LaSc2V2Zn3Si6Rh4 (P6/mmm, hexagonal) by ML-DFT (r2SCAN) => transport spin polarization -3 %
Bi2GeTe4 (R-3c, rhombohedral) by ML-r2SCAN and r2SCAN+rVV10 => normal-incidence reflectivity from ε∞ 0.48